Estimates, from a fitted model

For each compound: ML-estimated ε_∞; ML-estimated formation enthalpy [eV/atom]; ML-estimated volume per atom [Å³ per atom]; ML-estimated coefficient of thermal conductivity [W/(m K)]
MnCu2SnTe4 is 12 -0.27 28.7 2.3
Al0.95In0.05N is 4.3 -1.55 10.68 30
Sm2ZnS4 is 6.0 -1.94 23.5 1.9
GaAs0.78P0.22 is 10 -0.44 22.1 13
Fd-3m CdCr2Te4 is 10 -0.44 27.4 2.2
monoclinic ClF5 (C2/c) is 2.4 -0.71 14.91 1.1
PbZr0.62Ti0.38O3 is 5.7 -2.62 13.75 1.5
C3Cl is 3.7 0.12 15.56 8
InTe2PS8 is 6.6 -0.24 25.6 0.9
trigonal Te0.99Se0.01 (P3121) is 26 -0.02 34.0 1.8
I4122 Cd0.95Zn0.05As2 is 11 -0.08 24.7 2.1
SrZrCu3O6 is 5.2 -2.05 11.99 2.4
P63/m InCl3 is 3.1 -1.40 26.8 1.7
Mn7FeO12 is 6.1 -1.98 10.34 3.8
Ga0.2In0.8P is 9 -0.38 24.3 15